Estimated by a model fitted to DFT

C (space group Fd-3m), Cl on C's site next to Mg on C's site | estimated HSE06 | Eb for neutral pair from neutral constituents (positive = bound): 6.83 eV
4H-silicon carbide (space group P63mc), pair made of a missing Si atom and Ni in an interstitial position | estimated HSE06 | Eb for EF at the CBM (positive = bound): 2.61 eV
wurtzite gallium nitride, pair made of substitutional S on the N site and substitutional Y on the Ga site | ML-estimated HSE06 | Eb for EF at midgap (positive = bound): -0.15 eV
w-aluminum nitride, pair made of substitutional Mg on the Al site and substitutional P on the Al site | ML-estimated HSE06 | Eb for neutral pair from neutral constituents (positive = bound): 3.68 eV
hafnium oxide (HfO2) (space group Pca21), pair made of substitutional P on the Hf site and substitutional W on the Hf site | estimated HSE06 | Eb for P_{Hf} (q = -1) + W_{Hf} (q = -1) -> (P_{Hf}-W_{Hf}) (q = -2) (positive = bound): 0.26 eV
ordered Hf0.5Zr0.5O2 (space group Pc), pair made of substitutional Ba on the Zr site and substitutional P on the Zr site, atomically ordered alloy | ML-predicted HSE06 | Eb for Fermi level at the host's own trapped hole's level (positive = bound): 0.67 eV
zinc-blende gallium arsenide (space group F-43m), pair made of substitutional Cl on the As site and substitutional Ta on the Ga site | ML-estimated HSE06 | Eb for Cl_{As} (q = 0) + Ta_{Ga} (q = 0) -> (Cl_{As}-Ta_{Ga}) (q = 0) (positive = bound): 0.79 eV
alpha-quartz silica, pair made of substitutional Al on the Si site and substitutional Li on the Si site | surrogate HSE06 | Eb for Al_{Si} (q = -1) + Li_{Si} (q = -1) -> (Al_{Si}-Li_{Si}) (q = -2) (positive = bound): 0.04 eV
anatase (titanium dioxide), pair made of substitutional K on the Ti site and substitutional Y on the Ti site | estimated HSE06 | Eb for K_{Ti} (q = -1) + Y_{Ti} (q = -1) -> (K_{Ti}-Y_{Ti}) (q = -2) (positive = bound): 0.14 eV
HfSiO4 (space group I41/amd), Ti on Hf's site next to W on Si's site | ML-HSE06 | Eb for Ti_{Hf} (q = -2) + W_{Si} (q = -2) -> (Ti_{Hf}-W_{Si}) (q = -4) (positive = bound): -0.42 eV
m-zirconia, pair made of substitutional F on the O site and substitutional P on the O site | ML-predicted HSE06 | Eb for F_{O} (q = +1) + P_{O} (q = +2) -> (F_{O}-P_{O}) (q = +3) (positive = bound): -0.06 eV
diamond cubic silicon, pair made of a substitutional S atom and Cu in an interstitial position | estimated HSE06 | Eb for S_{Si} (q = 0) + Cu_{i} (q = 0) -> (S_{Si}-Cu_{i}) (q = 0) (positive = bound): 1.14 eV